Surrogate-model predictions

When Cmcm ZrSi(010) on P-62m TaN(10-10) is calculated with estimated r2SCAN+rVV10, the work of separation is 3.27 J/m².
We ran estimated r2SCAN+rVV10 on the interface between Ir(001) and CoO-terminated PtCoO2(01−11) (remark: this method has passed no lab check, and failed one on pairs that react) and found that its work of separation is 3.07 J/m².
We ran estimated r2SCAN+rVV10 on P42/mnm Ti2N(110) on 4H SiC(10-10) (remark: this method failed a lab check: work of separation) and found that its work of separation is 4.42 J/m².
We ran estimated r2SCAN+rVV10 on t-HfO2(001)/K2PtS2(011) and found that its work of separation is 0.49 J/m².
When Fm-3m NaCl(110) on F-43m ZnSe(110) is calculated with estimated r2SCAN+rVV10, the work of separation is 0.68 J/m².
When TaAs(001)/YPd3(111) is calculated with estimated r2SCAN+rVV10, the work of separation is 3.62 J/m².
When Pt3Si(11-1)/SrHCl(001) is calculated with estimated r2SCAN+rVV10 (remark: this method failed a lab check: work of separation), the work of separation is 0.55 J/m².
When Al(111)/Ni2B(110) is calculated with estimated r2SCAN+rVV10, the work of separation is 4.26 J/m².
When Fe(110)/HfTe5(021) is calculated with estimated r2SCAN+rVV10, the work of separation is 1.77 J/m².
We ran estimated r2SCAN+rVV10 on ScPt(111)/CoSn(20-21) and found that its work of separation is 2.57 J/m².
When Mo(100)/LaRu2(111) is calculated with estimated r2SCAN+rVV10, the work of separation is 3.56 J/m².
When FePt(101)/CdTe(110) is calculated with estimated r2SCAN+rVV10 (remark: this method failed a lab check: work of separation), the work of separation is 1.23 J/m².